Formula  Symmetry  Theory  Result
Ca$_{3}$Mg$_{7}$Ag$_{16}$Cl$_{36}$  P2$_{1}$, monoclinic  ML-r2SCAN  electronic part of the relative permittivity (ε$_{el}$) 3.39
AgAs$_{2}$O$_{3}$F  P1, triclinic  ML-r²SCAN and r²SCAN+rVV10  electronic part of the relative permittivity (ε$_{el}$) 3.65
hafnium germanate (HfGeO$_{4}$)  I$\bar{4}$, tetragonal  ML-r2SCAN  electronic part of the relative permittivity (ε$_{el}$) 2.61
SrFe$_{4}$Al$_{6}$O$_{16}$  C2, monoclinic  ML-r2SCAN  r2SCAN-calculated ε$_{inf}$ 3.89
Ba$_{11}$In$_{3}$Ir$_{3}$Ru$_{3}$O$_{30}$  C2, monoclinic  ML-HSE06, on the structure from r²SCAN+U  electronic part of the relative permittivity (ε$_{el}$) 5.70
NiV$_{2}$O$_{4}$  Fd$\bar{3}$m, cubic  ML-PBEsol+U  electronic part of the relative permittivity (ε$_{el}$) 7.27
KNaTiF$_{6}$  P2$_{1}$2$_{1}$2$_{1}$, orthorhombic  ML-HSE06  electronic part of the relative permittivity (ε$_{el}$) 2.00
SrGaAsO  Cmc21  ML-r2SCAN  r2SCAN-calculated ε$_{inf}$ 6.73
BaCaCrF7  P2/c  ML-HSE06  electronic part of the relative permittivity (ε$_{el}$) 2.32
HfSi$_{4}$SnAs$_{8}$  P$\bar{4}$2m, tetragonal  ML-r²SCAN and r²SCAN+rVV10  electronic part of the relative permittivity (ε$_{el}$) 12.4
KMnHP$_{3}$O$_{10}$  C2/c, monoclinic  ML-HSE06  electronic part of the relative permittivity (ε$_{el}$) 2.64
SnSi7O16  P3121  ML-r2SCAN  r2SCAN-calculated ε$_{inf}$ 2.46
Ba2LuScH2O4  P3121  ML-HSE06  electronic part of the relative permittivity (ε$_{el}$) 3.90
ScSbF8  C2/m  ML-r2SCAN  r2SCAN-calculated ε$_{inf}$ 2.16
Mn$_{2}$WO$_{5}$  C2/m, monoclinic  ML-HSE06  electronic part of the relative permittivity (ε$_{el}$) 3.53
PaOsBr$_{8}$  Cmmm, orthorhombic  ML-HSE06  electronic part of the relative permittivity (ε$_{el}$) 4.32
rubidium magnesium phosphate (RbMgPO$_{4}$)  Pnma, orthorhombic  ML-r2SCAN  r2SCAN-calculated ε$_{inf}$ 2.34
HCaRbF$_{8}$  I$\bar{4}$, tetragonal  ML-r²SCAN+U and HSE06  electronic part of the relative permittivity (ε$_{el}$) 2.19
BaSr$_{2}$CaTe$_{4}$  P2/m, monoclinic  ML-r²SCANh  electronic part of the relative permittivity (ε$_{el}$) 5.31
PbFCl-type lanthanum fluorosulfide  -  ML-HSE06  electronic part of the relative permittivity (ε$_{el}$) 4.91
Hg2ZnTe3  Cc  ML-r2SCAN  r2SCAN-calculated ε$_{inf}$ 12.2
CrAg$_{3}$Ir$_{2}$S$_{6}$  P6$_{3}$/mmc, hexagonal  ML-HSE06  electronic part of the relative permittivity (ε$_{el}$) 9.3
Pb$_{2}$ZrRuO$_{6}$  P4mm, tetragonal  ML-r2SCAN  r2SCAN-calculated ε$_{inf}$ 7.24
Mg$_{3}$TiO$_{2}$(BO$_{3}$)$_{2}$  P2/c, monoclinic  ML-HSE06  electronic part of the relative permittivity (ε$_{el}$) 3.24